Formula; Space group; System; Method; Result
Pnma YF3(010) on Pm-3m Mg3NF3(100); -; -; ML-r²SCAN+rVV10 with HSE06 band edges; Ev(film) - Ev(substrate) -4.6 eV
Ti; P63/mmc, hexagonal; As as a dilute alloying solute; ML-DFT (r2SCAN); solution energy referenced to the solute's elemental chemical potential -1.7 eV
InSbPd8Se2; P42/mcm; -; ML-DFT (r2SCAN); bulk modulus K 116 GPa
Co2NiPt; P4/mmm, tetragonal; -; ML-DFT (r2SCAN); bulk modulus K 222 GPa